These notes report only estimates from a machine-learned model of what the named methods would give, not calculations or measurements. Some random noise has been added.

For Si on the S sublattice and a single O adatom in adjacent positions in the monolayer WS2 lattice, the estimated HSE06 neutral-pair binding energy (positive when the pair is more stable than its separate neutral parts) is 2.6 eV.
The binding energy (energy released when two neutral defects form a neutral pair) that estimated HSE06 assigns to the nearest-neighbour pair of As on the C sublattice and the Mo_i defect in 4H-SiC is 0.7 eV.
System: the N-on-Te substitution in the first coordination shell of a vacant Te site in ZnTe (F-43m); functional: estimated HSE06; neutral-state binding energy: 2.3 eV.
Using estimated HSE06, we find that the neutral binding energy (referenced to the two isolated neutral defects, positive if pairing is favoured) for Mn substituting for B paired with an empty B lattice site at nearest-neighbour distance in cubic BN is 2.6 eV.
The short answer is that the estimated HSE06 binding energy for θ-Al2O3 in which a single O vacancy has captured a single O interstitial (remark: all defects neutral) is 9.0 eV.
